Machine-learning estimates, not calculations

Crystal	System	Functional	Remark	(3+/+) defect level above the top of the valence band [eV]
ferroelectric orthorhombic HfO2	O vacancy adjacent to a P-for-O substitution (V_O–P_O)	ML-predicted hybrid DFT (HSE06)	shallow levels aren't counted	2.28